Estimates, from a fitted model

For each compound: ML-estimated volume per atom [Å³]; ML-estimated formation enthalpy [eV/atom]; ML-estimated total thermal conductivity [W/(cm K)]; ML-estimated characteristic Debye temperature [K]; ML-estimated shear modulus [GPa]
LiVPO5: 10.59 -2.58 0.031 577 54
La2O5: 14.18 -2.84 0.025 388 51
CsSrPS4 (Pnma, orthorhombic): 28.1 -1.41 0.009 199 10.9
Er2Se4O11: 14.62 -1.87 0.017 261 20.7
BaYb3O: 29.8 -1.37 0.010 180 22.3
CdH6C4O3Cl: 11.14 -0.58 0.012 263 8.4
Na2FeAgP6C6: 19.27 0.30 0.026 275 13.8
Ag2Ge: 17.35 0.06 0.32 216 23.5
Rb3Cu5O4: 20.9 -1.03 0.015 202 12.6
Fe3Ge3Te2O12: 13.49 -1.55 0.022 355 33.6
Li0.95K0.05H4C4IO5: 12.46 -0.86 0.017 249 7.8
K2NiNa3S4: 24.1 -1.10 0.014 254 11.8
Zn2GeTe2S2: 25.3 -0.55 0.018 238 21.2
MnNb0.96V0.04Ge (P-62m, hexagonal): 14.92 -0.41 0.060 411 89
NdMo2HO8: 13.18 -2.36 0.024 336 30.5
As2RbSnZn: 27.5 -0.40 0.013 215 21.2
Bi0.985Se1.94S0.06: 27.2 -0.26 0.0077 150 14.7
FeC4Cl2O4: 18.46 -0.75 0.029 225 7.4
KLiO12Si4Zn2 (C2/m, monoclinic): 12.63 -2.78 0.024 497 37.9
KCaPS4: 25.0 -1.33 0.016 259 13.1
C3F14H6ORu0.06Sb1.94: 12.48 -1.53 0.009 186 4.68
LiBZnN2: 11.26 -0.77 0.075 466 37.0
Ag2PHSe3F2: 19.40 -0.78 0.0050 141 7.7
H6IrPd4Br2N2O: 12.90 -0.33 0.022 224 18.6
CSe4I2: 29.9 0.17 0.010 125 6.4
Fe2SnPb5Cl6O5: 21.1 -1.32 0.0076 190 17.8
Ba4Cs6Ag12S13: 27.5 -1.02 0.0036 182 15.4
Na7NbP4: 23.6 -0.61 0.020 310 16.3
Mo3H15F3S4P3: 12.68 -0.55 0.020 273 10.8
BaV4Se8: 21.7 -1.06 0.009 231 25.3
Sr2PrMg3O7: 12.89 -3.17 0.026 512 77
NaZnAs3O9: 12.91 -1.61 0.028 383 31.3